Rough figures, taken from calculations and perturbed at random

1. monoclinic HfO2 (space group P2_1/c, #14), Si_Hf-Lu_Hf complex: approximate HSE06 (remark: some electrons of Lu_Hf–Si_Hf(-2) may be the host's own) pairing energy (energy cost of separating the pair) for (Lu_Hf-Si_Hf)^2- formed from Lu_Hf^- + Si_Hf^- 0.06 eV